Surrogate-model predictions for real and hypothetical materials.

Within ML-HSE06, triclinic PbV2S2Cl8 (space group No. 2) is found to have a high-frequency dielectric constant of 3.96. monoclinic OsO4 (space group No. 15) was studied in ML-HSE06, where its high-frequency dielectric constant equals 3.17. orthorhombic Tl2CaO4 (space group No. 36) was studied in ML-r2SCANh, where its high-frequency dielectric constant equals 5.38. Within ML-r2SCAN, KCdAsO4 (space group Pnma) is found to have a high-frequency dielectric constant of 3.02.